Ba3TiGe2N6 [C2] by ML-DD-r²SCANH with spin-orbit coupling → estimated band gap 3.68 eV
MgSeO₄ [Pnma], Al substitutional on Mg by ML-DFT-HSE06 (remark: further charges may be stable) → transition level above valence band (+1/0) 4.11 eV
crystalline Nb₃MoN₄/amorphous zirconia gate stack by ML-DFT-r2SCAN (remark: a learned potential made the glass; this method failed a lab check) → effective work function 3.66 eV
a-Al₀.₅₉Si₀.₃₁Ca₀.₁O₀.₉₆N₀.₄₃ by ML-r²SCAN+rVV10 (remark: a learned potential made the glass) → Young's modulus 149 GPa
Na5Li5Mo3W2O20 [R-3] by ML-DFT-r2SCAN → shear modulus 24.2 GPa
CuGaO2 [R-3m], interstitial Li by ML-r²SCAN with HSE06 band edges (remark: further charges may be stable) → transition level above valence band (+1/0) 2.45 eV
lanthanum indate (001)–zinc(0001) interface by ML-r²SCAN+rVV10 with HSE06 band edges → electron barrier 1.38 eV
a-SiO₂-B₂O₃-MgO (17 mol% B₂O₃ and 8.2 mol% MgO, balance SiO₂) by ML-r²SCAN with HSE06's shift (remark: a learned potential made the glass; this method failed a lab check) → estimated Tauc gap 7.63 eV
ZrPdZn₂ [Pmmn] by ML-DFT-r2SCAN → plasma frequency 3.70 eV
copper gallium sulfide (101)/RbO(011) heterostructure by ML-r²SCAN+rVV10 with HSE06 band edges → valence offset (film less substrate) -1.09 eV
Cd4Se3O [Pmn21], interstitial Se by ML-DFT-HSE06 (remark: further charges may be stable) → transition level above valence band (+1/0) 0.60 eV
Mn₂SiAsPTe [P2₁] by ML-HSEsol → formation energy -0.33 eV/atom
hafnium ditelluride contact to single-layer zirconium disulfide by ML-r²SCAN+rVV10 with HSE06 band edges (remark: this method failed a lab check) → electron barrier 0.26 eV
Tm₂Ta₄NbTe₁₁ [C2] by ML-DFT-r2SCAN (remark: 4f levels left out) → estimated band gap 0.00 eV
a-Al₂O₃-MgO-SiO₂-La₂O₃ (31.9 mol% Al₂O₃, 19.9 mol% SiO₂ and 9.9 mol% La₂O₃, balance MgO) by ML-DFT-r2SCAN (remark: a learned potential made the glass) → formation energy -3.14 eV/atom
rubidium auride (100)/stannite-type Ag₂ZnGeSe₄(110) heterostructure by ML-r²SCAN+rVV10 with HSE06 band edges → valence offset (film less substrate) 0.28 eV
V2O2F3 [P-1] by ML-r²SCAN+U → mean electron effective mass 3.3 m_e
Mg₂Sc₂Ga [Immm] by ML-r²SCAN, from the Fermi surface → mean plasma frequency 3.53 eV
W₃SeS₂Cl₁₂ [P6₃/m] by ML-r²SCAN+rVV10 → hole mass 8.8 m_e
La3ZnAlS7 [P63], P on S's site by ML-r²SCAN with HSE06 band edges (remark: further charges may be stable) → transition level above valence band (0/-1) 0.97 eV
Hf₅RuBi₃ [P6₃/mcm], (303̄4) slab by ML-r²SCAN+rVV10 → surface energy 1.16 J/m2
Ta₃Ba₅ZnSn₃ [P3m1] by ML-r²SCAN+rVV10 → shear modulus 13.3 GPa
FrMnAs₃S₆ [P31c] by ML-DFT-r2SCAN (remark: without LO-TO splitting) → highest zone-center phonon frequency 393 cm-1
NaLaTa₂O₇ [I4̄m2] by ML-r²SCAN, quasi-harmonic to first order → mean linear thermal expansion at 300 K by r2SCAN 8.8 10⁻⁶/K
CoAl(110) on Si-ended La2SiO5(010) (X1 oxyorthosilicate structure) by ML-r²SCAN+rVV10 with HSE06 band edges → electron barrier 2.18 eV
ordered Cs₀.₅K₀.₅Br [Pm] by ML-r²SCAN+rVV10 → bulk modulus 14.7 GPa
Mg₅Ag₆Au [Pmn2₁] by ML-DFT-r2SCAN → plasma frequency 7.21 eV
Ba2CaSO6 [Fm-3m] by ML-DFT-r2SCAN → formation energy -2.65 eV/atom
Li3BiO3 [P-1] by ML-DFT-r2SCAN → electronic permittivity by r2SCAN 3.69
Si₃PtSb₈ [P2/m], (201̄) slab by ML-DFT-r2SCAN → adsorption energy of Cl by r2SCAN -0.77 eV
bilayer HfI₂ by ML-r²SCAN+rVV10 (remark: this method failed a lab check) → work of separation 0.257 J/m²
PdPtSe₂ [P4₂/m] by ML-DFT-HSE06 → formation energy -0.46 eV/atom